According to ML-r2SCAN, TiSi2 on AlGaN2(000-1) has an interface energy of 0.75 J/m². According to ML-HSE06, TbYV₂O₈ in No. 119 (remark: 4f levels left out) has an estimated band gap of 4.48 eV. According to ML-r2SCAN, a (001)-oriented La₈Pd₂₄Ga₁₅Bi surface in No. 35 has a surface energy of 1.16 J/m². According to ML-r2SCAN with hybrid band edges, Ga₂AsP with an amorphous La₀.₈Al₀.₂O₁.₅ overlayer (remark: a learned potential made the glass; this method failed a lab check) has an electron barrier of 1.71 eV. According to ML-HSE06, a (110)-oriented CuSc₅Se₈ surface in No. 216 (from the bulk band edges) has an ionization potential of 6.04 eV. At the ML-r2SCAN+rVV10 level, amorphous Al67Ge19Si14 oxynitride with 50% N (remark: a learned potential made the glass) shows a density of 3.49 g/cm³. At the ML-r2SCAN and r2SCAN+rVV10 level, BiSbO3 in C2/c shows a static permittivity of 22.6. According to ML-HSE06, BaCa₂As₂ in No. 164 has an electronic permittivity of 6.39. At the ML-r2SCAN+rVV10 level, Cr(110) on top of NiSi(210) (MnP structure) (remark: this method failed a lab check) shows a work of separation of 3.76 J/m². At the ML-r2SCAN with hybrid band edges level, Ga₂AsSb with an amorphous ScLaO₃ overlayer (remark: a learned potential made the glass; this method failed a lab check) shows an electron barrier of 2.53 eV. At the ML-r2SCAN level, a crystalline ZrAlN₂/amorphous SiO₂ gate stack (remark: a learned potential made the glass) shows a unrelaxed work of separation of 1.93 J/m². According to ML-r2SCAN, Ba₃Ag₂Si₂ in No. 12 has a plasma frequency of 2.23 eV. At the ML-HSE06 + SOC level, the CdS₁₋ₓSeₓ (x = 0.6875)–In₀.₇₅Ga₀.₂₅As₀.₁₂₅P₀.₈₇₅ heterointerface on a (001) InP substrate (remark: this method failed a lab check) shows an electron barrier from the first layer into the second of 0.30 eV. According to ML-r2SCAN, Ba₂Fe₃Sn₄IrAu₂ in No. 164 has a plasma frequency of 2.91 eV. At the ML-r2SCAN level, the (100) surface of HgB4O7 in C2/c shows an ionization potential of 7.21 eV. According to ML-r2SCAN, Fe3Ni in Fm-3m has a plasma frequency of 6.69 eV. According to ML-r2SCAN+rVV10, the (110) surface of MgBe3Te4 in I-42m (from the bulk band edges) has an ionization potential of 5.55 eV. According to ML-r2SCAN with HSE06 band edges, a PdGa₅/Ge(001) Schottky contact (remark: this method failed a lab check) has an electron barrier of 0.65 eV. At the ML-r2SCAN level, a (331)-oriented NiPtZnAl surface in No. 216 shows a surface energy of 1.59 J/m². According to ML-r2SCAN, quasi-harmonic to first order, Cd4B6O13 in I-43m has a mean linear thermal expansion at 300 K by r2SCAN of 3.4 10⁻⁶/K. According to ML-r2SCAN with HSE06's shift, amorphous Sn65Si19Zn16 oxide (remark: a learned potential made the glass; this method failed a lab check) has an estimated Tauc gap of 2.66 eV. According to ML-r2SCAN, Ge2Sc6Rh in P6/mmm has an estimated band gap of 0.00 eV. At the ML-HSE06 + SOC level, the InₓGa₁₋ₓAs (x = 0.5625)–MgSe₁₋ₓTeₓ (x = 0.25) heterointerface on a (001) GaSb substrate (remark: this method failed a lab check) shows a hole barrier from the first layer into the second of 1.28 eV. According to ML-r2SCAN, the (41-1) surface of Ag4HgP12 in P21/c has a surface energy of 0.55 J/m².